Note: every value here is a machine-learned estimate of the named method's result; none was calculated or measured. Some random noise has been added.

Method: estimated HSE06; property: binding energy (positive if they attract) (between neutral defects); structure: H on As's site next to Re on B's site in cubic BAs (F-43m); value: about 2.5 eV.
The entry for Sc in an interstitial position complexed with Fe substituting for In (Sc_i–Fe_In) in CuAu-I ordered InGaAs2 (P-4m2, an ordered alloy) records the estimated HSE06 binding energy (positive if they attract) (between neutral defects) as 1.1 eV.
Q: What is the estimated HSE06 binding energy Eb for neutral defects (energy released on pairing) for the (F_i + H_O) complex in MgO? A: 4.15 eV.
Using estimated r2SCAN, we find that the segregation energy for Te on a host lattice site where V₄As₃ (relaxed from COD 1527137) meets Si (111) (remark: an idealized interface) is about -2.07 eV.
Our estimated HSE06 estimate of the binding energy (positive if they attract) (between neutral defects) for the Mn_Hf–Niᵢ pair in ferroelectric orthorhombic HfO₂ is 6.2 eV.
We consider B on Sn's site next to Cl on O's site in rutile SnO2 (P42/mnm), for which the estimated HSE06 complex binding energy for neutral pair from neutral constituents (energy released on pairing) is 4.3 eV.
Using estimated HSE06, we find that the complex binding energy for neutral pair from neutral constituents (positive = bound) for the Cl–Zn complex (Cl_i–Zn_i) in diamond-cubic germanium is 0.9 eV.
The estimated HSE06 result for the binding energy (positive if they attract) (between neutral defects) of Zn_Ge–V_Ge in α-Ge is about 0.9 eV.
As for the interface between CuAu (101) and WO₃ (001) containing an amount of S equivalent to 0.44 ML (remark: this method failed a lab check: a work of adhesion's change between two substrates), the work of separation (relaxed, with the impurity staying on whichever surface gives the lower energy) with estimated r²SCAN+rVV10 comes out at about 0.5 J/m^2.
Note that the estimated r²SCAN+rVV10 film-substrate work of separation (including relaxation, with the impurity remaining on the surface where it is more stable) for an interface holding 1.4e15 Mn atoms per square centimetre between Sn (100) and TaSi₂ (101̄1) (remark: this method has passed no lab check, and failed one on pairs that react) is about 2.8 J/m^2.
The estimated HSE06 functional places the complex binding energy for neutral pair from neutral constituents (energy released on pairing) for the Sn–Hf complex (Sn_Si–Hf_i) in zinc-blende Si0.5Ge0.5 (ordered alloy) at 0.2 eV.
